According to ML-r2SCAN+rVV10 with HSE06 band edges, an aluminum dopant on a beryllium site (Al<sub>Be</sub>) in Hg<sub>2</sub>BeTe<sub>3</sub> (space group Cmc2<sub>1</sub>, #36) (remark: further charges may be stable) has a (+/0) donor level above the valence band of 1.22 eV. According to ML-RPBE, Cu<sub>3</sub>CdSe<sub>4</sub>(110) surface (space group P-43m, #215) has an E<sub>ads</sub>(H) from RPBE of -0.20 eV. At the ML-r2SCAN+rVV10 level, NiTaO<sub>3</sub>Cl(100) surface (space group Pnma, #62) (from the bulk band edges) shows an IP of 8.20 eV. At the ML-DFT (r2SCAN) level, La<sub>2</sub>Mg<sub>3</sub>Ga<sub>2</sub>Zr (space group Cm, #8) shows an ω<sub>p</sub> of 2.10 eV. At the ML-r2SCAN+rVV10 level, B<sub>2</sub>H<sub>18</sub>S<sub>15</sub>N<sub>2</sub> (space group P-1, #2) shows a predicted energy gap of 2.86 eV. According to ML-DFT (r2SCAN), La4Pd12P (space group R3m) has an ω<sub>p</sub> of 2.36 eV. At the ML-r2SCAN+rVV10 level, Y<sub>4</sub>C<sub>5</sub> (110) on YNi<sub>2</sub> (100) (remark: this method failed a lab check) shows a work per unit area to separate the interface into two free surfaces of 2.64 J/m². According to ML-DFT (r2SCAN), La6Fe3Pd2Rh4Pb2 (space group Pm) has a formation energy per atom of -0.54 eV/atom. According to ML-hybrid DFT (HSE06), a nitrogen dopant on an oxygen site (N<sub>O</sub>) in Sn(SeO<sub>3</sub>)<sub>2</sub> (space group P2<sub>1</sub>/c, #14) (remark: further charges may be stable) has a (+/0) donor level above the valence band of 1.58 eV. According to ML-DFT (r2SCAN), Mo<sub>2</sub>SbS<sub>2</sub> (space group P2<sub>1</sub>/m, #11) has a predicted energy gap of 0.00 eV. At the ML-HSE06 on a learned potential's paths level, zinc vacancy migration in Zn<sub>4</sub>AuGaO<sub>7</sub> (space group P6<sub>3</sub>/mmc, #194) (ion charge: 2, path: the easiest) shows a barrier height for migration of 1.05 eV. At the ML-r2SCAN+rVV10 level, Si<sub>0.704</sub>B<sub>0.042</sub>C<sub>0.254</sub>:H glass (29 at.% H, mass density 1.902 g cm⁻³) (remark: a learned potential made the glass) shows a Young's modulus of 74 GPa. According to ML-r2SCAN+rVV10, amorphous P7Se53S40 (remark: a learned potential made the glass) has a density of 3.19 g/cm^3. According to ML-r2SCAN+rVV10, NpSe<sub>2</sub>I<sub>2</sub> (space group C2/m, #12) has a κ<sub>L</sub> (avg., isotopically pure, 300 K, r2SCAN-BTE) of 1.14 W/mK. According to ML-hybrid DFT (HSE06), BaMn3O8 (space group P1) has an electronic dielectric constant of 5.76. According to ML-r2SCAN+rVV10, Cr(110) on KBr(110) (rock salt structure) (remark: this method failed a lab check) has a reversible work per unit area to separate the interface into two free surfaces of 0.61 J/m².